Surrogate-model predictions

NbSi2(0001) (P6222) on Rb2S(111) (Fm-3m)
functional: ML-predicted r2SCAN+rVV10
remark: this method failed a lab check: work of separation
work of separation (WoS): 0.47 J/m²